Every entry in this file is a machine-learned estimate of what the listed functional would return, not a calculated or measured result. Some random noise has been added.

With exchange and correlation described by ML-estimated r2SCAN, the work of separation (relaxed, with the impurity staying on whichever surface gives the lower energy) for the Cd(0001)/polar orthorhombic hafnia-type HfO2(110) interface with H at an areal density of 13.0 nm^-2 (remark: not checked against measurements) is 0.1 J/m².
Estimated best-site segregation energy (interface minus semiconductor interior) for the Ni_i defect at the buried interface of CaGe-covered Si(001) (remark: an idealized interface) (ML-estimated r2SCAN): -0.5 eV.
If you need the separation energy per unit area (after relaxation, impurity kept on the side that minimizes the energy) for WO3(010) (monoclinic tungsten trioxide structure) coated with Pt(001), with 3.6e14 atoms/cm² of O at the boundary (remark: not checked against measurements), ML-estimated r2SCAN gives 0.13 J/m².
Using ML-estimated HSE06, we find that the binding energy (separated minus paired, all defects neutral) for an empty Ga lattice site paired with Fe at an interstitial site at nearest-neighbour distance in InGaAs2 is 3.7 eV.
Within the ML-estimated HSE06 approximation, the capture energy (drop in energy on adding one neutral interstitial to the neutral cluster) for the C4V cluster in germanium with one B atom in an interstitial position attached takes the value 3.8 eV.
